- BaAg2Ge2 (I4/mmm, tetragonal): ML-DFT (r2SCAN) room-temperature resistivity 17 μΩ-cm
- Hf5Sc5Pt4Rh4 (P4_12_12, tetragonal): ML-DFT (r2SCAN) room-temperature resistivity 81 μΩ-cm
- ZrAuAl (P-6m2, hexagonal): ML-DFT (r2SCAN) room-temperature resistivity 41 μΩ-cm
- Hf2MgN (P6_3/mmc, hexagonal): ML-DFT (PBEsol) room-temperature resistivity 25 μΩ-cm